# Properties predicted by machine learning for real and hypothetical materials (not calculations)

crystal; symmetry; functional; minimum unscreened ħω_p over polarizations [eV]
SrNi2F; R-3m, No. 166; ML-DFT-r2SCAN; 0.47